Estimates, from a fitted model

# ML-estimated thermal conductivity [W/(m K)]; ML-estimated Young's modulus E [GPa]; ML-estimated volume modulus [gigapascals]
ordered Sr$_{0.25}$Ba$_{0.75}$O is 1.56 102 79
AsF3 is 1.29 16.8 9.1
La0.75Pr0.25Br2 is 0.76 27.9 23.3
Au$_{2}$NiO$_{4}$ is 6.3 126 117
AgRb$_{3}$Se$_{2}$ is 0.92 17.6 17.0
IrNaLi$_{2}$Sb is 8.9 74 53
Co3(PbSe)2 is 1.17 80 67
Co$_{3}$ErBa$_{4}$O$_{10}$ is 1.71 117 106
Cs5InO4 is 0.75 27.1 28.4
V$_{4}$CeP$_{12}$ is 6.0 222 128
AsB2Ru5 is 12.1 271 270
ScAgTe$_{2}$ is 1.00 54 46.8
Fe$_{1.94}$In$_{0.06}$O$_{3}$ is 8.8 209 205
F-43m ZrNiBi is 14.0 137 111
MgCaGeO$_{4}$ olivine is 3.78 135 99
Re$_{3}$Te$_{7}$Br$_{7}$ is 1.13 29.6 21.1